Machine-learning estimates, not calculations

surrogate r2SCAN+rVV10 gives PbZrO₃(001)/CuGaO₂(011̄2) a work of separation of 1.68 J/m². surrogate r2SCAN+rVV10 predicts that Mg(101̄0)/MgPd(110) has a work of separation of 1.88 J/m². surrogate r2SCAN+rVV10 predicts that P63/mmc Dy(10-10) on R-3m B6As(10-11) (remark: this method failed a lab check: work of separation) has a work of separation of 3.95 J/m². surrogate r2SCAN+rVV10 gives AuSn(0001)/Si(110) (remark: this method failed a lab check: work of separation) a work of separation of 2.18 J/m². surrogate r2SCAN+rVV10 gives F-43m CdTe(100) on I4/mmm Ca4Sb2O(001) a work of separation of 0.7 J/m². surrogate r2SCAN+rVV10 predicts that PaN(100)/NiSi(111) has a work of separation of 3.04 J/m². surrogate r2SCAN+rVV10 gives HfTe₂(0001)/TbN(100) (remark: this method failed a lab check: work of separation) a work of separation of 0.52 J/m². surrogate r2SCAN+rVV10 predicts that GaSb(110)/c-BN(110) has a work of separation of 0.31 J/m². surrogate r2SCAN+rVV10 gives Cmcm TaB(111) on Fm-3m LaMg3(111) a work of separation of 2.73 J/m². surrogate r2SCAN+rVV10 predicts that LaPb₃(110)/Nb₄O₅(100) has a work of separation of 2.72 J/m². surrogate r2SCAN+rVV10 predicts that Bi(0001)/Ti₃SiC₂(0001) has a work of separation of 2.05 J/m². surrogate r2SCAN+rVV10 gives RbTbSe₂(101̄4)/Ca₂PI(101̄4) a work of separation of 0.92 J/m². surrogate r2SCAN+rVV10 gives monoclinic HfO₂(111̄)/SrTe(100) a work of separation of 0.64 J/m². surrogate r2SCAN+rVV10 gives PtGe(001)/rhombohedral CuAlO₂(011̄2) (remark: this method failed a lab check: work of separation) a work of separation of 0.87 J/m². surrogate r2SCAN+rVV10 predicts that Fm-3m ScSb(100) on P-4m2 InGaP2(001) [zincblende (100)] (remark: this method failed a lab check: work of separation) has a work of separation of 1.27 J/m². surrogate r2SCAN+rVV10 gives Fm-3m RbI(110) on P21/m HfS3(001) a work of separation of 0.25 J/m². surrogate r2SCAN+rVV10 predicts that InSb(100)/PrOCl(001) has a work of separation of 0.21 J/m². surrogate r2SCAN+rVV10 gives Pbcn Mo2C(010) on I41md TaAs(001) a work of separation of 4.59 J/m². surrogate r2SCAN+rVV10 predicts that Nb₂B₃(010)/Mo₃Si(110) has a work of separation of 4.73 J/m². surrogate r2SCAN+rVV10 gives Cmcm Zr3AlN(001) on Cmcm LaRh(001) a work of separation of 2.58 J/m². surrogate r2SCAN+rVV10 gives Zr₅Ge₃(101̄0)/SrPd₂(110) a work of separation of 3.47 J/m². surrogate r2SCAN+rVV10 gives Ta₃S₂(010)/SrGeO₃(111̄) (remark: this method failed a lab check: work of separation) a work of separation of 0.47 J/m². surrogate r2SCAN+rVV10 gives Ni(001) on PtSi(210) (MnP structure) (remark: this method has passed no lab check, and failed one on pairs that react) a work of separation of 3.51 J/m². surrogate r2SCAN+rVV10 predicts that ZnTe(110)/HoNiSb(110) has a work of separation of 1.52 J/m².